Calculated results with some random noise added

Substitutional Zr on the Si sublattice beside Ga at a Si site in α-quartz SiO2 was studied in approximate HSE06, where its binding energy (positive if they attract) (Fermi level at the conduction band's bottom) equals -0.38 eV.
Within approximate HSE06, a single Ga vacancy immediately neighbouring an extra Li atom between lattice sites in zinc-blende GaAs (remark: the atom fills the vacancy; v_Ga can rearrange into a lower defect) is found to have a neutral binding energy of 1.75 eV.
Within approximate DFT-r2SCAN, vanadium diffusing interstitially in Al2O3 (C2/m) (θ-phase, q = +2, unpaired electrons: 3) (remark: r2SCAN's barrier changed by +0.36 eV from the smaller supercell to the larger, so it may not be converged in the cell's size; By the program's test, r2SCAN's top is a crossing of two electronic states, and not a smooth saddle) is found to have a [0 1 0] migration barrier of 1.07 eV.
Within approximate HSE06, the C interstitial as a nearest neighbour of the Ge_Si substitutional defect in 4H-SiC is found to have an energy of the -1/-2 transition above the valence band top of 2.56 eV.
Within approximate HSE06, the Al_Zn-V_O pair in InGaZnO4 (P2/m) (an ordered alloy) is found to have a binding energy (positive if they attract) (Fermi level at the valence band's top) of -1.03 eV.
Within approximate HSE06, C on the O sublattice next to the V_O defect in beta-Ga2O3 is found to have a transition level above valence band (0/-2) of 3.5 eV.
S substituting for N immediately neighbouring one N atom in an interstitial position in wurtzite GaN was studied in approximate HSE06 (remark: the host may rearrange around S_N–N_i(+2)), where its location of ε(+2/+1) above the valence band edge equals 0.49 eV.
Ti_int^+4 in GeO2 (P42/mnm) (rutile) was studied in approximate HSE06 (remark: In r2SCAN a form with the displaced host atom further from the guest, or the host further rearranged, lies up to 0.3 eV below the lowest compact form), where its migration barrier (along [0 0 1]) equals 1.02 eV.
The 1NN complex of an interstitial H atom with Si substituting for As in c-BAs was studied in approximate HSE06, where its binding energy with pair and constituents neutral equals 2.19 eV.
Within approximate HSE06, the 1NN complex of one Al atom in place of a host In atom with the Mg_In substitutional defect in cubic In2O3 (remark: the host may rearrange around Al_In–Mg_In(+1)) is found to have a binding energy of the pair in charge state +1 of 0.05 eV.
Gallium at a tin site next to a Ta_Sn substitution in rutile SnO2 (P42/mnm) was studied in approximate HSE06, where its association energy for Ga_Sn(-1) + Ta_Sn(+1) → Ga_Sn–Ta_Sn(0) equals 0.95 eV.
Gallium substituting for aluminum paired with a silicon atom occupying an aluminum site in 2H-AlN was studied in approximate HSE06, where its association energy for Ga_Al(0) + Si_Al(-1) → Ga_Al–Si_Al(-1) equals 0.46 eV.
Within approximate HSE06, Y substituting for Hf with Ti occupying one Hf site as its nearest neighbour in monoclinic HfO2 (P21/c) is found to have a ε(-2/-3) − E_V of 5.69 eV.
Within approximate HSE06, Sn on the Si site paired with a Cl_i interstitial in diamond cubic Si is found to have a reaction energy gain for Sn_Si(0) + Cl_i(0) → Sn_Si–Cl_i(0) of -0.38 eV.
Within approximate HSE06, the As_Te substitutional defect and As at a site normally held by Te side by side in zinc-blende CdTe is found to have a pair binding energy for a Fermi level at mid-gap of -0.2 eV.
The Al_Si-V_N complex in β-Si3N4 (P63/m) was studied in approximate HSE06, where its binding energy (attraction positive) for Al_Si(-1) + v_N(+3) → Al_Si–v_N(+2) equals 2.22 eV.
Within approximate HSE06, F on O's site next to F on O's site in wurtzite BeO (remark: F_O–F_O(-4) may not be converged; the host may rearrange around F_O–F_O(-4); some electrons of F_O(-3) may be the host's own) is found to have a pair binding energy at total charge -4 of 1.06 eV.
Within approximate HSE06, F on O's site next to O on N's site in orthorhombic Si2N2O is found to have a ε(0/-2) − E_V of 5.25 eV.
C on O's site next to Si on Zr's site in monoclinic ZrO2 was studied in approximate HSE06, where its binding energy (attraction positive) for C_O(-2) + Si_Zr(0) → C_O–Si_Zr(-2) equals 0.61 eV.
The Nb_Ti-V_O complex in rutile TiO2 (P42/mnm) was studied in approximate HSE06 (remark: sensitive to the host's soft mode), where its complex binding energy, Nb_Ti(0) + v_O(0) → Nb_Ti–v_O(0) equals 0.01 eV.
Within approximate HSE06, a complex of an Y atom occupying a Ca site and the F vacancy in fluorite CaF2 is found to have a thermodynamic charge transition level (+1/0) from the valence band of 7.12 eV.
The Hf_Y-Si_Y complex in bixbyite Y2O3 was studied in approximate HSE06, where its binding energy (positive if they attract) (Hf_Y(+1) + Si_Y(-1) → Hf_Y–Si_Y(0)) equals 0.36 eV.
Within approximate HSE06, a nearest-neighbor pair of a S_O substitution and Cu on the Zn site in wurtzite ZnO (remark: Cu_Zn–S_O can rearrange into a lower defect) is found to have a binding energy (positive if they attract) (Fermi level at the conduction band's bottom) of 0.29 eV.
Within approximate HSE06, the magnesium vacancy next to an oxygen vacancy in MgO (Fm-3m) is found to have a binding energy associated with v_Mg(-1) + v_O(+2) → v_Mg–v_O(+1) of 1.7 eV.
N migration by the vacancy mechanism in ZnSe (F-43m) (zinc-blende, on Se's site, paired with a vacancy of Se, charge +1) was studied in approximate r2SCAN, where its migration barrier (in all three dimensions) equals 2.72 eV.
A complex of the In monovacancy and Si occupying one Ga site at nearest-neighbour separation in CuAu-I ordered InGaAs2 (an ordered alloy) was studied in approximate HSE06 (remark: Si_Ga–v_In can rearrange into a lower defect; v_In can rearrange into a lower defect), where its neutral complex dissociation energy equals 1.37 eV.
The N_O-Si_Al complex in rhombohedral LaAlO3 (R-3c) was studied in approximate HSE06, where its binding energy (positive if they attract) (Fermi level at the conduction band's bottom) equals 0.38 eV.
Within approximate HSE06, Sc at a Hf site next to Ti replacing a Hf atom in HfZrO4 (Pc) (an ordered alloy) is found to have a stabilization energy of the pair in Sc_Hf(-1) + Ti_Hf(0) → Sc_Hf–Ti_Hf(-1) of 0.04 eV.
Within approximate HSE06, interstitial H and substitutional Ga on the Sn site on neighbouring sites in alpha-SnO (P4/nmm) is found to have a binding energy (positive if they attract) (between neutral defects) of 1.76 eV.
Within approximate HSE06, a vacancy on the N sublattice adjacent to the O_N substitutional defect in h-BN (P63/mmc) (remark: O_N–v_N can rearrange into a lower defect) is found to have a binding energy associated with O_N(+1) + v_N(+1) → O_N–v_N(+2) of -1.12 eV.
Within approximate HSE06, Si on the C sublattice immediately neighbouring C at an interstitial site in diamond is found to have a transition level above valence band (+1/0) of 1.34 eV.
Within approximate HSE06, nitrogen on the sulfur site next to niobium at a molybdenum site in molybdenite (MoS2) (P63/mmc) is found to have a Fermi-level-dependent binding energy at mid-gap of -0.15 eV.